amorphous boron lanthanum oxide (La/(B+La) = 0.44) / ML-r2SCAN+rVV10 (remark: a learned potential made the glass) / mass density (ρ): 4.62 g cm⁻³
amorphous Ge–Sb–Te (21 at.% Ge, 74 at.% Sb and 5 at.% Te) / ML-r2SCAN+rVV10 (remark: a learned potential made the glass) / mass density (ρ): 5.94 g cm⁻³
amorphous Fe–Ta–B (66 at.% Fe, 19 at.% Ta and 15 at.% B) / ML-r2SCAN meta-GGA (remark: a learned potential made the glass) / mass density (ρ): 10.11 g cm⁻³
amorphous Ga27In11Se62 / ML-r2SCAN+rVV10 (remark: a learned potential made the glass) / mass density (ρ): 4.95 g cm⁻³
amorphous Ca49Ag37Se14 / ML-r2SCAN+rVV10 (remark: a learned potential made the glass) / mass density (ρ): 4.26 g cm⁻³
amorphous SiLaYAlOx (Si:La:Y:Al = 39:28:17:16) / ML-r2SCAN+rVV10 (remark: a learned potential made the glass) / mass density (ρ): 4.31 g cm⁻³
amorphous Sn65Ta17Lu11Y7 oxide / ML-r2SCAN+rVV10 (remark: a learned potential made the glass) / mass density (ρ): 7.08 g cm⁻³
amorphous Ge–Si–Sb–Se (10 at.% Ge, 30 at.% Si, 9 at.% Sb and 51 at.% Se) / ML-r2SCAN+rVV10 (remark: a learned potential made the glass) / mass density (ρ): 3.83 g cm⁻³
amorphous Sr62Si35Al3 oxide / ML-r2SCAN+rVV10 (remark: a learned potential made the glass) / mass density (ρ): 3.92 g cm⁻³
amorphous SiAlBOx (Si:Al:B = 49:38:13) / ML-r2SCAN+rVV10 (remark: a learned potential made the glass) / mass density (ρ): 2.39 g cm⁻³
amorphous Zr75Al14Si11 oxynitride with 28% N / ML-r2SCAN+rVV10 (remark: a learned potential made the glass) / mass density (ρ): 5.02 g cm⁻³
amorphous BMgAlOx (B:Mg:Al = 69:20:11) / ML-r2SCAN+rVV10 (remark: a learned potential made the glass) / mass density (ρ): 2.27 g cm⁻³
amorphous zirconium silicon hafnium oxide (Si/(Zr+Si+Hf) = 0.21, Hf/(Zr+Si+Hf) = 0.09) / ML-r2SCAN+rVV10 (remark: a learned potential made the glass) / mass density (ρ): 5.20 g cm⁻³
amorphous Fe–Sc–Y–Si (69 at.% Fe, 10 at.% Sc, 9 at.% Y and 12 at.% Si) / ML-r2SCAN meta-GGA (remark: a learned potential made the glass) / mass density (ρ): 6.13 g cm⁻³
amorphous Hf–Sb (86 at.% Hf and 14 at.% Sb) / ML-r2SCAN+rVV10 (remark: a learned potential made the glass) / mass density (ρ): 13.00 g cm⁻³
amorphous SiAlZrOx (Si:Al:Zr = 49:41:10) / ML-r2SCAN+rVV10 (remark: a learned potential made the glass) / mass density (ρ): 2.85 g cm⁻³